Surrogate-model predictions

YAg(110) on top of Zr5Te4(110) / surrogate r2SCAN+rVV10 / work of separation (WoS) 1.46 J/m^2
Sc2Te3(001) on top of LiZnP(110) / surrogate r2SCAN+rVV10 / work of separation (WoS) 1 J/m^2
TaMoN(001) on top of Zr(10-10) / surrogate r2SCAN+rVV10 / work of separation (WoS) 2.76 J/m^2
Y3TaO7(100) on top of Sr3SiO(100) / surrogate r2SCAN+rVV10 / work of separation (WoS) 1.88 J/m^2
MgSb2O6(001) on top of ZrS3(001) / surrogate r2SCAN+rVV10 / work of separation (WoS) 0.3 J/m^2
SrBiO3(011) on top of TiS2(0001) / surrogate r2SCAN+rVV10 / work of separation (WoS) 0.5 J/m^2
HgCdO2(100) on top of Sm2O2S(0001) / surrogate r2SCAN+rVV10 / work of separation (WoS) 0.99 J/m^2
Cmc21 Ag2GeS3(100) on Fm-3m LuN(100) / surrogate r2SCAN+rVV10 / work of separation (WoS) 0.76 J/m^2
YSe(100) on top of Pd7Se2(001) / surrogate r2SCAN+rVV10 / work of separation (WoS) 2.39 J/m^2
W2C(010) on top of Ti2N(111) / surrogate r2SCAN+rVV10 / work of separation (WoS) 4.91 J/m^2
Mo(100) on top of TaON(100) / surrogate r2SCAN+rVV10 (remark: this method failed a lab check: work of separation) / work of separation (WoS) 2.55 J/m^2
Fm-3m TaN(100) on P4/mmm PdHg(101) / surrogate r2SCAN+rVV10 / work of separation (WoS) 2.06 J/m^2